Learned estimates of DFT results for known or invented materials.

formula & space group & system & theory & remark & result \\
\hline
(001)-oriented iron sesquioxide surface & No. 60 & - & ML-r2SCAN meta-GGA & - & ionization potential 6.13 eV \\
Ba$_{4}$OF$_{6}$ & No. 111 & - & ML-r2SCAN meta-GGA & without LO-TO splitting & highest zone-center phonon 358 cm-1 \\
(010)-oriented Li$_{2}$CdSiS$_{4}$ surface & No. 31 & - & ML-r2SCAN meta-GGA & - & surface energy 0.26 J/m2 \\
Nd$_{6}$NbBi$_{3}$O$_{16}$ & No. 6 & 300 K & ML-r2SCAN meta-GGA & - & isotopically pure lattice thermal conductivity 1.68 W/(m K) \\